1. Zr6Bi2Sb (#189): ML-r2SCAN formation enthalpy -0.52 eV per atom
2. Nb3MnB7 (#63): ML-r2SCAN formation enthalpy -0.68 eV per atom
3. ordered Sn0.125Ge0.875Au (#187): ML-r2SCAN formation enthalpy 0.09 eV per atom
4. La2Ga4Ti2N9 (#139): ML-r2SCAN formation enthalpy -0.97 eV per atom
5. CaAlInFe8 (#65): ML-r2SCAN formation enthalpy 0.02 eV per atom
6. Mg2V2O7 (#5): ML-r2SCAN formation enthalpy -2.73 eV per atom
7. Mn2CoCr3O8 (R-3m): ML-r2SCAN+U formation enthalpy -2.21 eV per atom
8. CaHfSc4RuRh5 (#174): ML-r2SCAN formation enthalpy -0.84 eV per atom
9. Hf2Rh5As (#55): ML-r2SCAN formation enthalpy -0.94 eV per atom
10. Pt7InGe2 (#139): ML-PBEsol formation enthalpy -0.40 eV per atom
11. K3BS3 (#15): ML-r2SCAN+rVV10 formation enthalpy -1.22 eV per atom
12. HfCo3Si2 (#12): ML-r2SCAN formation enthalpy -0.56 eV per atom